Estimated by a model fitted to DFT

At the estimated HSE06 hybrid DFT level, F at the As position neighboring Sc at the Ga position in CuAu-I ordered In<sub>0.5</sub>Ga<sub>0.5</sub>As (an ordered alloy) shows an E<sub>b</sub> for n-type limit, E<sub>F</sub> = E<sub>c</sub> (positive if bound) of 0.84 eV.